Estimated by a model fitted to DFT

When the sodium-nitrogen pair (Na_Hf–N_O) in monoclinic HfO2 (P21/c) is calculated with estimated HSE06, the binding energy (positive if they attract) (N_O(+2) + Na_Hf(-3) → N_O–Na_Hf(-1)) is 2.31 eV. We ran surrogate HSE06 on the hydrogen-arsenic pair (H_i–As_C) in 4H-SiC and found that its binding energy (positive if they attract) (between neutral defects) is 2.71 eV.